At the ML-r²SCAN level, Ga4SiSb2Te (space group I-4) shows a bulk modulus K of 55 GPa. At the ML-HSE06 level, Ti_{Nb} in Sr2DyNbO6 (space group P21/c) (remark: further charges may be stable; 4f levels left out) shows a trap level E_t − E_v (-/0) of 1.06 eV. At the ML-r²SCAN+rVV10 level, Mo2N(001) (I41/amd) on a CuAu3(100) (Pm-3m) substrate (remark: this method failed a lab check) shows an interface separation energy of 3.01 J m⁻². According to ML-r²SCAN, neutral Va_{Ge} in V2GeN (space group Imm2) (Ge-rich regime) has a formation enthalpy of 1.23 eV.